Approximate values from a learned model (not simulated directly).

With ML-DFT (r2SCAN), we obtain for Rb2LaNb2O7Cl in P4/mmm a C12 of 48 GPa.

With ML-DFT (r2SCAN), we obtain for Sr2Pd4CuP3 in P-4m2 an ε2^inter(3 eV) of 8.